ML-r²SCAN predicts that a neutral O vacancy in CsAuO [I4/mmm] (O-rich) has an energy of formation of 3.0 eV.
ML-r2SCAN+rVV10 with HSE06 band edges predicts that the YF₃(111) (β-YF3 structure)/Al(111) interface has a Schottky barrier Φn of 3.2 eV.
ML-GGA-PBEsol gives Ti₄B₂N [#164] an electrical resistivity at 300 K of 35 μΩ cm.
ML-r2SCAN with HSE06 band edges predicts that a S dopant on an O site (S_O) in BaMoO₄ [#13] (remark: further charges may be stable) has a (+/0) donor level above the valence band of 1.8 eV.
ML-HSE predicts that N on S's site in Sc2O2S [P63/mmc] (remark: further charges may be stable) has a (0/-) acceptor level above the valence band of 1.1 eV.
ML-r2SCAN+rVV10 gives 1L GaTe/AuAl₂(111) a rigid work of separation of 0.4 J m-2.
ML-r2SCAN+rVV10 with HSE06 band edges predicts that 1L WSe₂/RuAl(110) (remark: this method failed a lab check) has a Schottky barrier Φn of 0.9 eV.
ML-r2SCAN+rVV10 gives Fm-3m TiN(100) on P2/c InNbO4(010) (remark: this method failed a lab check) a work of separation of 1.5 J m-2.
ML-r²SCAN predicts that MgAs₂O₅ [#2] has a rigidity modulus of 35 GPa.
ML-r²SCAN gives a-HfSiO₄ with an Au₃Pb metal gate (remark: a learned potential made the glass; this method failed a lab check) an effective work function of 4.5 eV.
ML-r2SCAN+rVV10 with HSE06 band edges gives Hf₃AlN(001)/BaZrN₂(001) (remark: this method failed a lab check) a Schottky barrier Φn of -0.1 eV.
ML-HSE06+D3 predicts that BiGa₃₅Si₃₆ [#156] has an estimated energy gap of 0.8 eV.
ML-HSE predicts that the (011) surface of La2SiO4 [P1] (from the bulk band edges) has an ionization energy of 3.4 eV.
ML-r²SCAN gives Sc₄Sn₂C [#139] a rigidity modulus of 54 GPa.
ML-r²SCAN gives the ZnO(10-10)–Ta₂Se interface an energy per unit interface area of -0.7 J m-2.
ML-r2SCAN+rVV10 gives non-crystalline niobium-silicon (9 at.% Nb and 91 at.% Si, mass density 2.201 g cm⁻³) (remark: a learned potential made the glass) an E-modulus of 112 GPa.
ML-HSE06+SOC gives the junction between Al₀.₃₇₅Ga₀.₆₂₅As₀.₆₂₅P₀.₃₇₅ and Zn₀.₅₆₂₅Cd₀.₄₃₇₅S₀.₈₁₂₅Te₀.₁₈₇₅ on GaAs(001) (remark: this method failed a lab check) a ΔEc (Zn₀.₅₆₂₅Cd₀.₄₃₇₅S₀.₈₁₂₅Te₀.₁₈₇₅ relative to Al₀.₃₇₅Ga₀.₆₂₅As₀.₆₂₅P₀.₃₇₅) of -0.6 eV.
ML-r2SCAN+rVV10 gives the N-terminated TaN(10−12) (tungsten carbide structure)/Pb(111) interface (remark: this method failed a lab check) a work of separation of 0.9 J m-2.
ML-r²SCAN gives a-ZrO₂ with a W metal gate (remark: a learned potential made the glass; this method failed a lab check) an effective work function of 4.0 eV.
an ML model of a dielectric-dependent hybrid+SOC gives BiAl0.75Sc0.25O3/LaAlO3 on K0.5Na0.5Ta0.5Nb0.5O3(001) (remark: this method failed a lab check) a ΔEv (BiAl₀.₇₅Sc₀.₂₅O₃ relative to LaAlO₃) of 0.7 eV.
ML-r2SCAN+rVV10 with HSE06 band edges predicts that 1L Sb₂Te₃/Ti₃C₂Cl₂ (remark: this method failed a lab check) has a Schottky barrier Φn of 0.2 eV.
ML-HSE06+SOC predicts that the junction between GaSb₀.₅₆₂₅P₀.₄₃₇₅ and In₀.₃₁₂₅Al₀.₆₈₇₅As₀.₈₇₅P₀.₁₂₅ on InP(001) (remark: this method failed a lab check) has a ΔEc (In₀.₃₁₂₅Al₀.₆₈₇₅As₀.₈₇₅P₀.₁₂₅ relative to GaP₀.₄₃₇₅Sb₀.₅₆₂₅) of 0.1 eV.
ML-BEEF-vdW, on RPBE's structures gives the (100) surface of Fe6CrGa [Pm-3] a BEEF-vdW-computed energy of adsorption for CO of -1.7 eV.
ML-r2SCAN+U+rVV10 gives AsB₂O₄ [#14] a compression modulus of 41 GPa.
ML-r2SCAN+rVV10 predicts that non-crystalline Zr-Al-Si-O (cation ratio Zr:Al:Si = 59:34:7) (remark: a learned potential made the glass) has an E-modulus of 138 GPa.
ML-r²SCAN predicts that La₅AlRhO₁₂ [#1] has an ion-clamped dielectric constant (r²SCAN) of 6.1.
ML-r2SCAN+rVV10 predicts that non-crystalline indium-germanium-selenium (11 at.% In, 37 at.% Ge and 52 at.% Se) (remark: a learned potential made the glass) has an E-modulus of 31 GPa.
ML-r2SCAN+rVV10 with HSE06 band edges gives 1L TiS₃/Pd(110) (remark: this method failed a lab check) a Schottky barrier Φn of 0.3 eV.
ML-r²SCAN gives a (101)-oriented YAu₄In₂ surface [#139] a work function of 4.5 eV.
ML-r²SCAN predicts that a (100)-oriented TaPd₃Au surface [#12] has a surface energy γ of 1.6 J m-2.
ML-r2SCAN+rVV10 predicts that La₄GaTe₂Se [#82] has a rigidity modulus of 30 GPa.
ML-DD-RSH-CAM predicts that Se on Sc's site in Sc2Te2Se [R-3m] (remark: further charges may be stable) has a (0/-) acceptor level above the valence band of 0.4 eV.